Neural-network predictions for possibly hypothetical materials (not simulated directly):

We ran ML-r2SCAN+rVV10 with HSE06 band edges on LaOBr (001) covered by Sr (111) and found that its n-type Schottky barrier height is 0.42 eV. When InB₂P₃ (Cmc2₁) is calculated with ML-r2SCAN+rVV10, the electron band mass is 0.41 m₀. We ran ML-r2SCAN on Si (100) covered by HfIr₃ and found that its interfacial energy is -0.08 J/m^2. When BiCuPdS3 (P42/n) is calculated with ML-HSE06, the estimated bandgap is 1.10 eV.